amorphous Hf51Ga20Ti16Si13 oxide / ML-r²SCAN with HSE06's shift (remark: a learned potential made the glass; this method failed a lab check) / predicted Eg (Tauc) 4.4 eV
glassy 49.3Ta2O5-50.7HfO2 (mol%) / ML-r²SCAN with HSE06's shift (remark: a learned potential made the glass; this method failed a lab check) / predicted Eg (Tauc) 4.8 eV
glassy Ga13Te87 / ML-r²SCAN with HSE06's shift (remark: a learned potential made the glass; this method failed a lab check) / predicted Eg (Tauc) 0.6 eV
amorphous Hf46Si33Nb11La10 oxide / ML-r²SCAN with HSE06's shift (remark: a learned potential made the glass; this method failed a lab check) / predicted Eg (Tauc) 4.7 eV
glassy 98.5HfO2-1.5La2O3 (mol%) / ML-r²SCAN with HSE06's shift (remark: a learned potential made the glass; this method failed a lab check) / predicted Eg (Tauc) 5.5 eV
glassy Ge20S19W15Se46 / ML-r²SCAN with HSE06's shift (remark: a learned potential made the glass; this method failed a lab check) / predicted Eg (Tauc) 1.7 eV
glassy Ag8Ge10Si11Se71 / ML-r²SCAN with HSE06's shift (remark: a learned potential made the glass; this method failed a lab check) / predicted Eg (Tauc) 1.4 eV
glassy Si0.59Ca0.21La0.2O0.881N0.54 / ML-r²SCAN with HSE06's shift (remark: a learned potential made the glass; this method failed a lab check) / predicted Eg (Tauc) 4.6 eV
glassy 74.3SiO2-20.9WO3-4.7P2O5 (mol%) / ML-r²SCAN with HSE06's shift (remark: a learned potential made the glass; this method failed a lab check) / predicted Eg (Tauc) 4.6 eV
glassy Sb27Hf52Se21 / ML-r²SCAN with HSE06's shift (remark: a learned potential made the glass; this method failed a lab check) / predicted Eg (Tauc) 2.1 eV
glassy 37ZnO-33GeO2-30WO3 (mol%) / ML-r²SCAN with HSE06's shift (remark: a learned potential made the glass; this method failed a lab check) / predicted Eg (Tauc) 4.3 eV
glassy 63.6HfO2-14.9Nb2O5-14.9Ta2O5-6.5SiO2 (mol%) / ML-r²SCAN with HSE06's shift (remark: a learned potential made the glass; this method failed a lab check) / predicted Eg (Tauc) 4.5 eV
amorphous Si48Zr42Al10 oxide / ML-r²SCAN with HSE06's shift (remark: a learned potential made the glass; this method failed a lab check) / predicted Eg (Tauc) 5.6 eV
glassy Al0.61Si0.3Hf0.09O1.09N0.403 / ML-r²SCAN with HSE06's shift (remark: a learned potential made the glass; this method failed a lab check) / predicted Eg (Tauc) 4.9 eV
amorphous Te61Ag4Ge35 / ML-r²SCAN with HSE06's shift (remark: a learned potential made the glass; this method failed a lab check) / predicted Eg (Tauc) 0.3 eV
glassy Hf0.81Zr0.15Mg0.04O1.084N0.584 / ML-r²SCAN with HSE06's shift (remark: a learned potential made the glass; this method failed a lab check) / predicted Eg (Tauc) 3.5 eV